Throughout this document, values are a machine-learned model's estimates of what the named functional would produce, not calculations or measurements. Some random noise has been added.

When Mo(110) in contact with anti-anatase-structured Mo₂N(001) across an interface containing 1.1e15 atoms/cm² of C (remark: not checked against measurements) is treated with estimated DFT (r2SCAN), the relaxed film-substrate work of separation is 2.6 J/m2.
When an interstitial Cl atom at the junction of a-HfO₁.₂₂N₀.₅₂ and SiGe(001) (remark: an idealized interface; a learned potential made the glass) is treated with estimated DFT (r2SCAN), the segregation energy (dopant energy at the best interface site minus that inside the semiconductor) is -0.9 eV.
With the estimated hybrid DFT (HSE06) functional, the complex binding energy (positive means attraction) for neutral defects for O at the P position complexed with a B interstitial (O_{P}–B_{i}) in zinc blende GaP (F-43m) works out to about 3.3 eV.
With estimated r²SCAN+rVV10, the relaxed work of adhesion for a film of In(101) on lithium niobate-structured LiNbO₃(112̄0) with P impurities at 4.3e14 cm⁻² at the interface (remark: this method failed a lab check: a work of adhesion's change between two substrates) is 0.4 J/m2.
Here the interfacial work of separation for Ga(010) on CrB-structured TaB(111) with a sheet density of 9.8e14 N atoms per cm² trapped beneath the film (remark: this method has passed no lab check, and failed one on pairs that react) is given by estimated r²SCAN+rVV10 as 1.46 J/m2.
Turning to P occupying one Si site in the interfacial region of Au (fcc)/Si(111) (remark: an idealized interface), the estimated DFT (r2SCAN) segregation energy amounts to -1.0 eV.
With the estimated hybrid DFT (HSE06) functional, the E_bind (energy released on pairing) for neutral pair from neutral constituents for tin at a substitutional site adjacent to arsenic at a substitutional site in diamond cubic silicon (Fd-3m, #227) works out to 0.6 eV.
The short answer is that the estimated DFT (r2SCAN) segregation energy per atom (most stable interface position minus a position inside the semiconductor) for the Hf interstitial at the interface that Si(110) forms with Mo (remark: an idealized interface) is about -3.4 eV.
Entry for the defect in diamond-cubic Ge (#227) made by adding Ni at an interstitial site to a complex of one vacancy and one Sb on adjoining lattice sites: estimated hybrid DFT (HSE06) sequential binding energy (energy with which the preformed neutral cluster holds one further neutral interstitial) = 3.01 eV.
Entry for an overlayer of TiN(001) on SiC(110) (zinc blende type) with Al at a dose of 1.1e15 cm^-2 at the buried interface (remark: not checked against measurements): estimated DFT (r2SCAN) impurity-modified work of separation = about 0.85 J/m2.
At the estimated hybrid DFT (HSE06) level, the binding energy Eb (neutral pair from neutral constituents, positive if bound) for a Ruᵢ-Va_{S} pair in cubic zinc(II) sulfide is about 2.8 eV.
For Ta(110) bonded to Al₂O₃(100) (β-gallia type) with 10.7 atoms of F per square nanometre in between (remark: not checked against measurements), estimated DFT (r2SCAN) gives the relaxed film-substrate work of separation as 0.2 J/m2.
